In place of calculations or measurements, all entries below give a machine-learned model's estimate of what the named method would yield. Some random noise has been added.

Here the work of separation (relaxed separated slabs minus the joined interface, per unit area, with the impurity on its preferred side) for Pd(001)/PtCoO2(11-20) (delafossite structure) with 3.5 O atoms per square nanometre between film and substrate (remark: not checked against measurements) is given by ML-estimated r2SCAN as about 1.90 J/m².
For a single H interstitial at the interface that Si(110) forms with ZrH (remark: an idealized interface), ML-estimated r2SCAN gives the solute segregation energy (energy with the dopant at its preferred interface site less that with it in the semiconductor) as about -0.7 eV.
Here the work of adhesion (energy per area to part the interface into relaxed surfaces, leaving the impurity where the energy is lower) for AgMg(110) on Mg-ended MgB2(0001) (aluminium diboride structure) with 1.00 ML of H where the two meet (remark: this method has passed no lab check, and failed one on pairs that react) is given by ML-estimated r2SCAN+rVV10 as about 1.0 J/m2.
Within the ML-estimated HSE06 approximation, the association energy (energy released on pairing, with all species neutral) for the 1NN complex of interstitial Ta with Ta at an interstitial site in Ge (Fd-3m) takes the value 1.6 eV.
For a pair of adjacent defects in Al2O3 (R-3c) comprising a single Sb atom replacing Al and one Ti atom in an interstitial position, ML-estimated HSE06 gives the defect binding energy (pair and separate parts all uncharged, positive means bound) as 1.5 eV.
Turning to an extra B atom between lattice sites and substitutional Ba on the Si site in adjacent positions in the hafnon, HfSiO4 lattice, the ML-estimated HSE06 pair stabilization energy (energy saved by combining two neutral defects into a neutral complex) amounts to about 8.76 eV.
[ML-estimated r2SCAN+rVV10] The interfacial work of separation for a film of Ru(0001) on TaB(111) (CrB structure) with an amount of N equivalent to 0.70 ML at the interface (remark: this method has passed no lab check, and failed one on pairs that react) is 1.7 J/m².
Applied to a single Cu atom replacing Ce as a nearest neighbour of a vacancy on the Ce sublattice in CeO2 (Fm-3m) (remark: all defects neutral), ML-estimated HSE06 gives the pair binding energy as -0.06 eV.
The table lists the ML-estimated r2SCAN+rVV10 interfacial work of separation (both surfaces relaxed, impurity retained by the one that binds it more strongly) for K(110) on tungsten carbide-type MoC(10-11) with Cl at a dose of 7.5e14 cm^-2 trapped beneath the film (remark: this method has passed no lab check, and failed one on pairs that react) as 0.6 J/m².
If ML-estimated HSE06 is used for an interstitial S atom added to the Zn4V complex in silicon, the resulting interstitial trapping energy (energy before capture minus energy after, neutral charge states throughout) is 4.95 eV.
